Properties predicted by machine learning

## Ag2FeCl5 (space group Immm)
ML-r2SCAN+U and HSE06 results
low-frequency dielectric constant: 8.5

## a-Pb0.39P0.27Hf0.25Si0.09O1.745
ML-r2SCAN+rVV10 results
remark: a learned potential made the glass
mass density: 6.61 g cm⁻³

## Mg16Ti22W62 metallic glass
ML-DFT-r2SCAN results
remark: a learned potential made the glass
formation energy E_f: 0.38 eV per atom

## GeSn3S8 (space group P-4, No. 81), temperature: 300
ML-r2SCAN+rVV10 results
isotropic average of the lattice thermal conductivity tensor at room temperature without isotopic disorder (phonon Boltzmann equation, r2SCAN meta-GGA): 3.02 W m-1 K-1